Estimates, from a fitted model

# ML-estimated band gap [electron-volts]; ML-estimated thermal conductivity [W/(m K)]
BaTeO0.12S2.88 2.18 0.67
SnH5CBrI2N2 1.81 1.05
Nd0.8Sc1.2O3 5.53 3.69
BaErAgSe3 2.12 0.95
EuH5Se2O8 3.40 1.92
KClSe2O7 4.15 1.32
LiIn7As2Se8 1.44 1.87
Cs2TiTe3O9 3.43 0.77
YI3F6 2.63 1.05
Cs3As2Cl9 3.07 0.477
LaBP2 0.96 5.5
Tb0.99Ho0.01N (#225) 1.46 9.2
Rb0.4K0.6Cl 8.22 2.64
Ag0.08Tl0.72Co1.6Se2 0.61 1.12
Cs2Sn0.7Ge0.3Cl6 4.38 0.68
MnTe0.4Se0.6 2.19 1.97